Approximate values from a learned model for materials that may not exist (not first-principles results):

Calculations on a-Si0.31Al0.27Zr0.24Sr0.18O1.685 with ML-r2SCAN+rVV10 (remark: a learned potential made the glass) yield a mean coordination of the cations of 5.1.